Surrogate-model predictions for possibly hypothetical materials (not simulated directly)

When Ba7Ta2Nb4Po21 [R-3m] is calculated with ML-DFT (r2SCAN), the centroid of the phonon DOS is 84 cm^-1. When intermetallic Mn2NiSc [F-43m] is calculated with ML-DFT (r2SCAN), the centroid of the phonon DOS is 172 cm^-1. When osmium sulfide (OsS) [P-1] is calculated with ML-DFT (r2SCAN), the centroid of the phonon DOS is 253 cm^-1. When As2Se6Y2 [P21/c] is calculated with ML-r2SCAN+rVV10, the centroid of the phonon DOS is 140 cm^-1.